Estimates, from a fitted model

Columns: ML-estimated lattice parameter [Å]; ML-estimated formation enthalpy per atom [eV per atom]; ML-estimated thermal conductivity [W/mK]; ML-estimated Debye temperature [K]; ML-estimated bulk modulus [GPa]
PtZn3La4Ba4O15 (P6_3mc) 10.11, -2.8, 1.37, 343, 116
CaTa3.4Nb0.6O11 (P6_322) 6.232, -3.2, 2.78, 386, 172
PrLa2ClO4 (P4/mmm) 3.938, -3.6, 2.30, 326, 84
Pt2Eu2O7 (Fd-3m) 10.01, -2.0, 6.3, 368, 198
LuPt2 (Fd-3m) 7.53, -1.0, 10.9, 247, 195
CaHN (P6/m) 5.663, -0.8, 6.0, 463, 53
TbSnPb (P63/mmc) 4.471, -0.62, 14.9, 186, 58
W0.18Nb0.82O2 (R3m) 7.69, -2.7, 2.24, 479, 195
SFeWO6 (P4_2/mnm) 6.51, -1.7, 2.61, 340, 70
Au2SnTi (Fm-3m) 6.45, -0.37, 12.6, 163, 127
LiFeS3N3 (R-3) 7.92, 0.01, 4.11, 292, 24.1
Mo12Er (I4/mmm) 8.35, 0.00, 61, 399, 233
Sr2Cr0.57Re1.43O6 (Fm-3m) 5.920, -2.5, 2.76, 423, 164
Sc2BeB2Rh5 (P4/mbm) 9.40, -0.9, 30.3, 445, 220
Fe4CaO7 (P6_3/m) 6.66, -2.0, 6.0, 520, 154
TiBa4N4 (P-43n) 8.42, -1.1, 1.35, 238, 59
Mg1.97Ca0.03Ge0.9Sn0.1 (Fm-3m) 6.71, -0.35, 3.65, 457, 53
Ba2Cu1.95Te0.05CoSe1.95O2 (I4/mmm) 4.084, -1.5, 1.51, 224, 66
Sc2NiB2Ir5 (P4/mbm) 9.53, -0.72, 13.3, 355, 267